Approximate values: calculated results with some random noise added.

Our approximate r2SCAN estimate of the trap level E_t − E_v (1+/0) for a zinc–vacancy defect pair (Zn_Ga–Vac_Ga) in GaN (gallium mononitride) (remark: Zn_Ga–v_Ga(+1) can rearrange into a lower defect; the host may rearrange around Zn_Ga–v_Ga(+1); Zn_Ga–v_Ga(0) can rearrange into a lower defect; the host may rearrange around Zn_Ga–v_Ga(0); Zn_Ga–v_Ga can rearrange into a lower defect) is about 1.0 eV.
Method: approximate r2SCAN; property: trap level E_t − E_v (1−/2−); structure: an aluminum–oxygen defect pair (Al_C–O_C) in C (carbon) (Fd-3m); value: 4.17 eV.
Property: trap level E_t − E_v (1−/2−); system: a titanium–yttrium defect pair (Ti_Hf–Y_Hf) in hafnon (hafnium(IV) silicate); approximate r2SCAN value: about 4.00 eV.
For a vacancy of O next to interstitial H in wurtzite BeO (P63mc) (remark: the atom fills the vacancy), the trap level E_t − E_v (3+/1+) expected from approximate r2SCAN is about 0.7 eV.
We report the approximate PBE0 trap level E_t − E_v (1+/0) for a silver–magnesium defect pair (Ag_Zn–Mg_Zn) in ZnO (zinc monoxide) as 1.07 eV.
Approximate r2SCAN trap level E_t − E_v (2+/1+) for Zr on Y's site next to a vacancy of Y in cubic Y2O3 (Ia-3) (remark: the host may rearrange around Zr_Y–v_Y(+2); the host may rearrange around Zr_Y–v_Y(+1)): -0.1 eV.
Q: What is the approximate HSE06 trap level E_t − E_v (1+/1−) for a fluorine–magnesium defect pair (F_N–Mg_Ga) in GaN (gallium mononitride)? A: about 3.10 eV.
In approximate HSE06, the trap level E_t − E_v (1+/0) associated with an indium–copper defect pair (In_Hf–Cuᵢ) in m-hafnium(IV) oxide is 2.6 eV.
